Estimates, from a fitted model

For each compound: ML-estimated Debye temperature [K]; ML-estimated bulk modulus [GPa]; ML-estimated thermal conductivity κ [W/m·K]; ML-estimated shear modulus [GPa]; ML-estimated melting point T_m [kelvin]
KCa4B3N6 is 489, 80, 4.20, 41.4, 1626
orthorhombic Sc-Co compound Sc3Co [Pnma] is 296, 70, 2.62, 24.2, 1227
zirconium molybdenum silicide (ZrMoSi) is 454, 180, 21.0, 108, 2561
Ag3Cu2SbO6 is 257, 100, 2.07, 26.8, 1192
Ga2Ag0.6Pt0.4Rh is 293, 160, 15.8, 56, 1300
Co0.98Al0.02O is 505, 180, 10.1, 66, 1876
In17Cr17Al8Cu8Si17Ni33 is 348, 140, 7.9, 68, 1291
hexagonal Ti-La compound Ti0.22La0.78 [P63/mmc] is 157, 32, 7.8, 16.3, 1091